Approximate values from a learned model for real and hypothetical materials.

Calculations on Ba(110) on RuO2(110) (rutile structure) with ML-r2SCAN+rVV10 (remark: this method failed a lab check) yield an ideal work of separation (W_sep) of 3.25 J/m^2.
Calculations on the Au(111)/BP(110) interface with ML-r2SCAN+rVV10 (remark: this method failed a lab check) yield an ideal work of separation (W_sep) of 1.80 J/m^2.
With ML-r2SCAN+rVV10, we obtain for Mo(110) on OsB2(210) (ruthenium diboride structure) (remark: this method failed a lab check) an ideal work of separation (W_sep) of 4.52 J/m^2.
With ML-r2SCAN+rVV10, we obtain for the Fe(110)/C49-type TiSi2(001) interface (remark: this method failed a lab check) an ideal work of separation (W_sep) of 4.04 J/m^2.
With ML-r2SCAN+rVV10, we obtain for the Na(110)/Na2O(111) interface (remark: this method failed a lab check) an ideal work of separation (W_sep) of 0.27 J/m^2.
With ML-r2SCAN+rVV10, we obtain for the Co(0001)/corundum-type In2O3(11−20) interface (remark: this method failed a lab check) an ideal work of separation (W_sep) of 2.01 J/m^2.
With ML-r2SCAN+rVV10, we obtain for the Al3Sc(111)/Mo-terminated Mo3Si(001) interface (remark: this method failed a lab check) an ideal work of separation (W_sep) of 3.21 J/m^2.
With ML-r2SCAN+rVV10, we obtain for the Sc(0001)/CaMoO4(001) interface (remark: this method failed a lab check) an ideal work of separation (W_sep) of 3.26 J/m^2.
With ML-r2SCAN+rVV10, we obtain for Fe(110) on MoO3(100) (molybdite structure) (remark: this method failed a lab check) an ideal work of separation (W_sep) of 1.94 J/m^2.
Calculations on the Pt3Sn(111)/SnO2(101) interface with ML-r2SCAN+rVV10 (remark: this method failed a lab check) yield an ideal work of separation (W_sep) of 1.70 J/m^2.
Calculations on the Na(110)/CaWO4(001) interface with ML-r2SCAN+rVV10 (remark: this method failed a lab check) yield an ideal work of separation (W_sep) of 0.46 J/m^2.
With ML-r2SCAN+rVV10, we obtain for Ir(111) on Mg-ended KMgF3(001) (cubic perovskite structure) (remark: this method failed a lab check) an ideal work of separation (W_sep) of 0.57 J/m^2.
With ML-r2SCAN+rVV10, we obtain for the Pb(001)/Na2O(111) interface (remark: this method failed a lab check) an ideal work of separation (W_sep) of 0.35 J/m^2.
With ML-r2SCAN+rVV10, we obtain for Sr(111) on Si-ended Mo3Si(110) (A15 structure) (remark: this method failed a lab check) an ideal work of separation (W_sep) of 1.93 J/m^2.
With ML-r2SCAN+rVV10, we obtain for the NiAl(110)/NiSi2(111) interface (remark: this method failed a lab check) an ideal work of separation (W_sep) of 2.52 J/m^2.
With ML-r2SCAN+rVV10, we obtain for In(101) on ThO2(110) (fluorite structure) (remark: this method failed a lab check) an ideal work of separation (W_sep) of 0.89 J/m^2.
With ML-r2SCAN+rVV10, we obtain for the Sn(100)/NaF(001) interface (remark: this method failed a lab check) an ideal work of separation (W_sep) of 0.25 J/m^2.
Calculations on the Pd(001)/Li-terminated LiAlO2(101) interface with ML-r2SCAN+rVV10 (remark: this method failed a lab check) yield an ideal work of separation (W_sep) of 0.86 J/m^2.
With ML-r2SCAN+rVV10, we obtain for Pt3Sn(111) on LiYF4(112) (scheelite structure) (remark: this method failed a lab check) an ideal work of separation (W_sep) of 0.46 J/m^2.
With ML-r2SCAN+rVV10, we obtain for the In(101)/YSi(111) interface (remark: this method failed a lab check) an ideal work of separation (W_sep) of 1.45 J/m^2.
With ML-r2SCAN+rVV10, we obtain for the Pt(111)/YAlO3(100) interface (remark: this method failed a lab check) an ideal work of separation (W_sep) of 1.41 J/m^2.
With ML-r2SCAN+rVV10, we obtain for V(110) on Ti-ended Ti3SiC2(0001) (312 MAX structure) (remark: this method failed a lab check) an ideal work of separation (W_sep) of 4.68 J/m^2.
With ML-r2SCAN+rVV10, we obtain for Sr(111) on CoSi2(111) (fluorite structure) (remark: this method failed a lab check) an ideal work of separation (W_sep) of 2.51 J/m^2.
Calculations on Os(0001) on Si-ended RuSi(111) (caesium chloride structure) with ML-r2SCAN+rVV10 (remark: this method failed a lab check) yield an ideal work of separation (W_sep) of 4.02 J/m^2.
Calculations on the Mo(110)/ZrSi(111) interface with ML-r2SCAN+rVV10 (remark: this method failed a lab check) yield an ideal work of separation (W_sep) of 4.05 J/m^2.
With ML-r2SCAN+rVV10, we obtain for the Os(0001)/Re-terminated ReB2(0001) interface (remark: this method failed a lab check) an ideal work of separation (W_sep) of 6.01 J/m^2.
With ML-r2SCAN+rVV10, we obtain for the Zn(0001)/Mg-terminated MgB2(0001) interface (remark: this method failed a lab check) an ideal work of separation (W_sep) of 1.74 J/m^2.
With ML-r2SCAN+rVV10, we obtain for the La(111)/AlF3(01−12) interface (remark: this method failed a lab check) an ideal work of separation (W_sep) of 1.13 J/m^2.
Calculations on the RuAl(110)/Si2N2O(010) interface with ML-r2SCAN+rVV10 (remark: this method failed a lab check) yield an ideal work of separation (W_sep) of 2.39 J/m^2.
Calculations on the In(101)/TiN(110) interface with ML-r2SCAN+rVV10 (remark: this method failed a lab check) yield an ideal work of separation (W_sep) of 1.99 J/m^2.
Calculations on V(110) on Ga-ended Ti2GaC(0001) (211 MAX structure) with ML-r2SCAN+rVV10 (remark: this method failed a lab check) yield an ideal work of separation (W_sep) of 4.20 J/m^2.
With ML-r2SCAN+rVV10, we obtain for Ta(110) on Mo2B(101) (CuAl2 structure) (remark: this method failed a lab check) an ideal work of separation (W_sep) of 5.25 J/m^2.